Machine-learning estimates, not calculations

| Compound | Symmetry | Case | Functional | Remark | Result |
|---|---|---|---|---|---|
| bixbyite In2O3 | - | nearest-neighbour pair of the F_i defect and Lu occupying one In site | ML-predicted HSE06 | - | binding energy at E_F = the conduction band's bottom 0.43 eV |
| InGaZnO4 | P2/m | Hf_Zn-O_i complex, an ordered alloy | ML-estimated HSE06 | shallow levels aren't counted | +2/0 level below the conduction band minimum 1.2 eV |
| anatase TiO2 | - | nearest-neighbour configuration of substitutional Al on the Ti site and P substituting for Ti | ML-HSE06 | shallow levels aren't counted | +2/+1 level below the conduction band minimum 2.94 eV |
| NiSi | - | Bi substituting Ni and migrating via a Ni vacancy, orthorhombic | ML-estimated r2SCAN | - | migration barrier 2.63 eV |